ML estimates for real and hypothetical materials (not first-principles results)

At the ML-r²SCAN level, SrSc2Nb2O9 [F-43m] shows a rigidity modulus of 77 GPa.
According to ML-r²SCAN+rVV10 with HSE06 band edges, a H_i center in ordered MoSe1.5S0.5 [P3m1] (at the chemical potential limit most favorable to the defect) (remark: further charges may be stable) has a defect formation energy E^f for a mid-gap Fermi level of 1.49 eV.
At the ML-r²SCAN with HSE06 band edges level, YB2 on Ge(001) (remark: this method failed a lab check) shows an electron Schottky barrier of 0.39 eV.
At the ML-r²SCAN+rVV10 level, PdSb2S6 [C2/m] shows an effective mass of holes of 0.89 m_e.
According to ML-r²SCAN, In16Fe21Sn8 [P2] has a rigidity modulus of 40.1 GPa.
At the ML-r²SCAN+rVV10 with HSE06 band edges level, a v_S center in In2S5 [Cc] (remark: further charges may be stable) shows a transition level ε(-1/0) measured from the VBM of 1.70 eV.
According to ML-HSE06 on a learned potential's paths, Sr vacancy migration in Sr2HfO4 [I4/mmm] (ion charge: 2, path: the easiest) has an E_m of 1.32 eV.
At the ML-r²SCAN level, amorphous Ga13S40Se47 (remark: a learned potential made the glass) shows a static relative permittivity ε_r of 8.2.